formula & functional & remark & estimated Tauc gap [eV] \\
\hline
Ti51Ge36Se13 glass & ML-r²SCAN with HSE06's shift & a learned potential made the glass; this method failed a lab check & 2.54 \\
amorphous Sb47S44Se9 & ML-r²SCAN with HSE06's shift & a learned potential made the glass; this method failed a lab check & 1.25 \\
ZrO2-La2O3-Nb2O5-Y2O3 glass (19.1 mol% La2O3, 14.9 mol% Nb2O5 and 7.8 mol% Y2O3, balance ZrO2) & ML-r²SCAN with HSE06's shift & a learned potential made the glass; this method failed a lab check & 4.64 \\
Se57S43 glass & ML-r²SCAN with HSE06's shift & a learned potential made the glass; this method failed a lab check & 1.80 \\